A fitted model's guesses (not calculations):

Ag2BeSiSe4 in I-4, Li(Be) defect
functional: ML-r2SCAN with HSE06 band edges
remark: further charges may be stable
acceptor level (0/−1) above E_v: 0.15 eV

MgZrIrIn in F-43m, Vac(In) defect
functional: ML-DD-RSH-CAM
remark: further charges may be stable
acceptor level (0/−1) above E_v: 0.00 eV

Ag2GaBS4 in I-4, Ag vacancy
functional: ML-r2SCAN with HSE06 band edges
remark: further charges may be stable
acceptor level (0/−1) above E_v: 0.13 eV

BaGeO3 in P212121, Ga on Ge's site
functional: ML-r2SCAN with HSE06 band edges
remark: further charges may be stable
acceptor level (0/−1) above E_v: 1.70 eV

ordered BeSe0.875S0.125 in P-1, Vac(S) defect
functional: ML-HSE06
remark: further charges may be stable
acceptor level (0/−1) above E_v: 3.14 eV

BaTeS3 in Pnma, N(S) defect
functional: ML-HSE06
remark: further charges may be stable
acceptor level (0/−1) above E_v: 1.14 eV

BaGa2O4 (barium gallate) in P2_1/c, Ga(Ba) defect
functional: ML-r2SCAN with HSE06 band edges
remark: further charges may be stable
acceptor level (0/−1) above E_v: 3.25 eV

Ge(SeO3)2 in Pa-3, H(i) defect
functional: ML-HSE06
remark: further charges may be stable
acceptor level (0/−1) above E_v: 4.15 eV

MgSnAsP in I2_12_12_1, Al(Sn) defect
functional: ML-r2SCAN+rVV10 with HSE06 band edges
remark: further charges may be stable
acceptor level (0/−1) above E_v: 0.04 eV

BaMg5Bi4 in P-3m1, K(Ba) defect
functional: ML-r2SCAN+rVV10 with HSE06 band edges
remark: further charges may be stable
acceptor level (0/−1) above E_v: 0.01 eV

Ag3SbSe3 in Pnma, Sb on Ag's site
functional: ML-HSE06
remark: further charges may be stable
acceptor level (0/−1) above E_v: 1.24 eV

CaIn2O4 in Fd-3m, Li on Ca's site
functional: ML-DD-RSH-CAM
remark: further charges may be stable
acceptor level (0/−1) above E_v: 2.08 eV